- amorphous Ga–Ta–Se (37 at.% Ga, 14 at.% Ta and 49 at.% Se): ML-r2SCAN with HSE06's shift (remark: a learned potential made the glass; this method failed a lab check) estimated optical band gap (Tauc) 1.66 eV
- amorphous boron strontium oxide (Sr/(B+Sr) = 0.24): ML-r2SCAN with HSE06's shift (remark: a learned potential made the glass; this method failed a lab check) estimated optical band gap (Tauc) 6.83 eV
- amorphous aluminum magnesium zirconium oxide (Mg/(Al+Mg+Zr) = 0.31, Zr/(Al+Mg+Zr) = 0.19): ML-r2SCAN with HSE06's shift (remark: a learned potential made the glass; this method failed a lab check) estimated optical band gap (Tauc) 5.55 eV
- amorphous Sb–Te–Se (9 at.% Sb, 59 at.% Te and 32 at.% Se): ML-r2SCAN with HSE06's shift (remark: a learned potential made the glass; this method failed a lab check) estimated optical band gap (Tauc) 0.61 eV
- amorphous MgSiON (23.4 at.% Mg, 21.6 at.% Si, 31.3 at.% O and 23.6 at.% N): ML-r2SCAN with HSE06's shift (remark: a learned potential made the glass; this method failed a lab check) estimated optical band gap (Tauc) 4.62 eV
- amorphous Si63Bi37 oxide: ML-r2SCAN with HSE06's shift (remark: a learned potential made the glass; this method failed a lab check) estimated optical band gap (Tauc) 4.36 eV
- amorphous Si–Sb–Se (22 at.% Si, 27 at.% Sb and 51 at.% Se): ML-r2SCAN with HSE06's shift (remark: a learned potential made the glass; this method failed a lab check) estimated optical band gap (Tauc) 1.24 eV
- amorphous Sr–As–S (9 at.% Sr, 10 at.% As and 81 at.% S): ML-r2SCAN with HSE06's shift (remark: a learned potential made the glass; this method failed a lab check) estimated optical band gap (Tauc) 2.32 eV
- amorphous Si48La40W12 oxide: ML-r2SCAN with HSE06's shift (remark: a learned potential made the glass; this method failed a lab check) estimated optical band gap (Tauc) 4.83 eV
- amorphous tin zinc tantalum gallium oxide (Zn/(Sn+Zn+Ta+Ga) = 0.26, Ta/(Sn+Zn+Ta+Ga) = 0.11, Ga/(Sn+Zn+Ta+Ga) = 0.08): ML-r2SCAN with HSE06's shift (remark: a learned potential made the glass; this method failed a lab check) estimated optical band gap (Tauc) 2.82 eV
- amorphous silicon zirconium titanium oxide (Si₀.₄₈Zr₀.₄₆Ti₀.₀₆O₂): ML-r2SCAN with HSE06's shift (remark: a learned potential made the glass; this method failed a lab check) estimated optical band gap (Tauc) 4.93 eV
- amorphous titanium germanium hafnium phosphorus oxide (Ge/(Ti+Ge+Hf+P) = 0.28, Hf/(Ti+Ge+Hf+P) = 0.09, P/(Ti+Ge+Hf+P) = 0.05): ML-r2SCAN with HSE06's shift (remark: a learned potential made the glass; this method failed a lab check) estimated optical band gap (Tauc) 4.26 eV
- amorphous titanium silicon lanthanum oxide (Si/(Ti+Si+La) = 0.43, La/(Ti+Si+La) = 0.07): ML-r2SCAN with HSE06's shift (remark: a learned potential made the glass; this method failed a lab check) estimated optical band gap (Tauc) 4.41 eV
- amorphous SiAlSrON (28.5 at.% Si, 7.9 at.% Al, 7.5 at.% Sr, 15.7 at.% O and 40.4 at.% N): ML-r2SCAN with HSE06's shift (remark: a learned potential made the glass; this method failed a lab check) estimated optical band gap (Tauc) 4.54 eV
- amorphous Si68Ca18B14 oxynitride with 42% N: ML-r2SCAN with HSE06's shift (remark: a learned potential made the glass; this method failed a lab check) estimated optical band gap (Tauc) 5.25 eV
- amorphous titanium bismuth tungsten oxide (Bi/(Ti+Bi+W) = 0.3, W/(Ti+Bi+W) = 0.13): ML-r2SCAN with HSE06's shift (remark: a learned potential made the glass; this method failed a lab check) estimated optical band gap (Tauc) 3.71 eV
- amorphous silicon germanium zirconium oxide (Si₀.₆Ge₀.₂₂Zr₀.₁₈O₂): ML-r2SCAN with HSE06's shift (remark: a learned potential made the glass; this method failed a lab check) estimated optical band gap (Tauc) 5.99 eV
- amorphous As24Ge5Se71: ML-r2SCAN with HSE06's shift (remark: a learned potential made the glass; this method failed a lab check) estimated optical band gap (Tauc) 1.61 eV
- amorphous Si68Ni32 oxynitride with 93% N: ML-r2SCAN with HSE06's shift (remark: a learned potential made the glass; this method failed a lab check) estimated optical band gap (Tauc) 3.55 eV
- amorphous calcium aluminum silicon oxide (Al/(Ca+Al+Si) = 0.41, Si/(Ca+Al+Si) = 0.11): ML-r2SCAN with HSE06's shift (remark: a learned potential made the glass; this method failed a lab check) estimated optical band gap (Tauc) 5.46 eV
- amorphous SiMgON (32.5 at.% Si, 4 at.% Mg, 52.7 at.% O and 10.8 at.% N): ML-r2SCAN with HSE06's shift (remark: a learned potential made the glass; this method failed a lab check) estimated optical band gap (Tauc) 5.95 eV
- amorphous As–Te–Se (20 at.% As, 36 at.% Te and 44 at.% Se): ML-r2SCAN with HSE06's shift (remark: a learned potential made the glass; this method failed a lab check) estimated optical band gap (Tauc) 0.91 eV
- amorphous Sn56Al41Ge3 oxide: ML-r2SCAN with HSE06's shift (remark: a learned potential made the glass; this method failed a lab check) estimated optical band gap (Tauc) 2.94 eV
- amorphous Sr13Se87: ML-r2SCAN with HSE06's shift (remark: a learned potential made the glass; this method failed a lab check) estimated optical band gap (Tauc) 1.54 eV